Surrogate-model predictions

Crystal & Symmetry & System & Functional & Remark & Result \\
\hline
cubic diamond (C) & - & beryllium at a substitutional site complexed with bromine at a substitutional site (Be(C)–Br(C)) & surrogate HSE06 & shallow levels aren't counted & E(+/2+) - E_VBM 0.5 eV \\
rutile SnO2 & - & calcium-on-tin substitution complexed with a strontium-on-tin substitution (Ca(Sn)–Sr(Sn)) & ML-predicted HSE06 & shallow levels aren't counted & E(-/0) - E_VBM 1.35 eV \\
HfO2 & Pca21 & arsenic-on-hafnium substitution complexed with an yttrium-on-hafnium substitution (As(Hf)–Y(Hf)) & surrogate HSE06 & shallow levels aren't counted & E(2-/0) - E_VBM 3.54 eV \\
bixbyite In2O3 & Ia-3 & molybdenum-on-indium substitution complexed with a molybdenum-on-indium substitution (Mo(In)–Mo(In)) & surrogate HSE06 & shallow levels aren't counted & E(3+/4+) - E_VBM 1.59 eV \\
h-BN & P63/mmc & N on B's site next to Y on B's site & ML-HSE06 & shallow levels aren't counted & E(+/2+) - E_VBM 0.71 eV \\
α-Al2O3 & - & tungsten-on-aluminum substitution complexed with a zirconium-on-aluminum substitution (W(Al)–Zr(Al)) & ML-predicted HSE06 & shallow levels aren't counted & E(3-/2-) - E_VBM 7.67 eV \\
zinc-blende ZnSe & F-43m & aluminum-on-zinc substitution complexed with a niobium-on-zinc substitution (Al(Zn)–Nb(Zn)) & ML-estimated HSE06 & shallow levels aren't counted & E(+/2+) - E_VBM 1.57 eV \\
wurtzite BeO & P63mc & B on Be's site next to Sc on Be's site & surrogate HSE06 & shallow levels aren't counted & E(2-/0) - E_VBM 7.69 eV \\